Task: estimate the ML-r²SCAN result for trigonal V$_5$Ge$_3$C(01-11) in P3m1, no. 156.
Answer: work function 4.34 eV

Task: estimate the ML-r²SCAN result for tetragonal Na$_2$Li(112) in P4/nmm, no. 129.
Answer: work function 2.78 eV

Task: estimate the ML-r²SCAN result for the (110) surface of TiGe in Pnma.
Answer: work function 4.04 eV

Q: What does ML-r²SCAN give for orthorhombic AgAu$_4$Ge(010) in Amm2, no. 38?
A: The work function is 4.78 eV.